Output of a DFT surrogate for possibly hypothetical materials

We ran ML-r²SCAN on trigonal In<sub>2</sub>HfTe<sub>3</sub> (P-3) and found that its phonon contribution to the Helmholtz free energy (T = 100 K) is 3.4 meV per atom.

We ran ML-r2SCAN+rVV10 on trigonal Gd<sub>2</sub>H<sub>2</sub>BrCl<sub>3</sub> (P3m1) and found that its separation of the two highest valence bands in the VBM spin channel is 0.157 eV.

When the In<sub>0.25</sub>Al<sub>0.375</sub>Ga<sub>0.375</sub>Sb/In<sub>x</sub>Al<sub>1−x</sub>As (x = 0.375) interface, coherently strained to (001)-oriented GaSb is calculated with ML-HSE06+SOC, the estimated energy gap of In<sub>0.25</sub>Al<sub>0.375</sub>Ga<sub>0.375</sub>Sb is 0.94 eV.

We ran ML-r2SCAN+rVV10 shifted to the HSE06 gap on C12H7AlNO3S3 (P21) and found that its birefringence in the long-wavelength limit is 0.48.